ML estimates.

Cs2Bi4O11 (C2/m)
functional: ML-r²SCAN
predicted direct band gap: 1.02 eV

CsTiSe₂ (C2/c)
functional: ML-HSE06
predicted direct band gap: 2.26 eV

Hg₂GeTeSe₃ (P1)
functional: ML-HSE06
predicted direct band gap: 0.99 eV

Lu₂ZnSe₄ (Pnma)
functional: ML-r2SCAN+rVV10
predicted direct band gap: 2.16 eV

Cs₂CaPu₃O₁₂ (P1̄)
functional: ML-r2SCAN+U
predicted direct band gap: 1.34 eV

Bi₈W₇Se₁₂S₁₄ (P3)
functional: ML-r2SCAN+rVV10
predicted direct band gap: 0.61 eV

ordered CdTe₀.₇₅S₀.₂₅ (P2₁/c)
functional: ML-r²SCAN
predicted direct band gap: 1.04 eV

Mg₁₀(CN₂)₉Br₂ (P3̄m1)
functional: ML-HSE06
predicted direct band gap: 4.94 eV

ZnSnPoO₅ (P1)
functional: ML-r2SCAN+rVV10
predicted direct band gap: 2.67 eV

C8H6BrKO3 (P21/c)
functional: ML-r2SCAN+rVV10
predicted direct band gap: 3.47 eV

CuSn3O7 (P-1)
functional: ML-HSE06
predicted direct band gap: 3.16 eV

La2CuTaO6 (P-1)
functional: ML-r2SCAN+U
predicted direct band gap: 2.42 eV

BaGa₂Si₂O₈ (P3̄)
functional: ML-GW (G0W0@r2SCAN)
predicted direct band gap: 7.55 eV

MgMn₃I₈ (R3̄m)
functional: ML-r2SCAN+U+rVV10
predicted direct band gap: 2.87 eV

ScMoO₄Cl (C2/m)
functional: ML-r²SCAN
predicted direct band gap: 3.42 eV

Dy₂Sn₆Se₉ (R3̄m)
functional: ML-r2SCAN+rVV10
remark: 4f levels left out
predicted direct band gap: 0.45 eV